Surrogate-model predictions

[surrogate r2SCAN meta-GGA] 3C-silicon carbide, V_{Si}-mediated O_{Si} diffusion, net charge 0: migration barrier = 6.41 eV
[ML-predicted HSE06 hybrid DFT] beta-silicon nitride, complex of a Be-for-Si substitution and a Ga-for-Si substitution: binding energy (positive if they attract) (Be_Si(0) + Ga_Si(0) + h⁺ → Be_Si–Ga_Si(+1)) = 0.62 eV
[estimated HSE06 hybrid DFT] cubic scandium(III) oxide (Ia-3), complex of a Sb-for-Sc substitution and a Sn-for-Sc substitution: binding energy (positive if they attract) (between neutral defects) = 0.24 eV
[estimated HSE06 hybrid DFT] SnO (P4/nmm), C migration by the vacancy mechanism, tetragonal, on O's site, paired with a vacancy of O, charge 0: migration barrier = 1.5 eV
[ML-estimated HSE06 hybrid DFT] aluminum nitride, complex of a S-for-N substitution and the Al self-interstitial: binding energy (positive if they attract) (Fermi level at the conduction band's bottom) = 0.91 eV
[ML-HSE06 hybrid DFT] GaN (P63mc), P migration by the vacancy mechanism, wurtzite, on N's site, paired with a vacancy of N, charge -1: migration barrier = 4.47 eV
[ML-HSE06 hybrid DFT] magnesia, complex of an Al-for-Mg substitution and a Ti-for-Mg substitution: binding energy (positive if they attract) (Al_Mg(+1) + Ti_Mg(+2) → Al_Mg–Ti_Mg(+3)) = -0.72 eV
[ML-predicted HSE06 hybrid DFT] cadmium telluride, complex of a Cl-for-Te substitution and a N interstitial: binding energy (positive if they attract) (Cl_Te(+1) + N_i(0) → Cl_Te–N_i(+1)) = 0.52 eV
[ML-predicted HSE06 hybrid DFT] 2H-WS2 (P63/mmc), In on W's site next to a vacancy of W: binding energy (positive if they attract) (In_W(-1) + v_W(-1) → In_W–v_W(-2)) = 0.68 eV
[surrogate HSE06 hybrid DFT] alpha-quartz silicon dioxide (P3_221), complex of a Ca-for-Si substitution and a Ga-for-O substitution (remark: shallow levels aren't counted): transition level above valence band (-2/-3) = 6.67 eV
[ML-predicted HSE06 hybrid DFT] zinc-blende InP (F-43m), B on In's site next to Be on In's site: binding energy (positive if they attract) (Fermi level at the valence band's top) = -0.03 eV
[surrogate HSE06 hybrid DFT] anatase titania, complex of a Ga-for-Ti substitution and a S-for-O substitution: binding energy (positive if they attract) (Ga_Ti(-1) + S_O(+6) → Ga_Ti–S_O(+5)) = 1.44 eV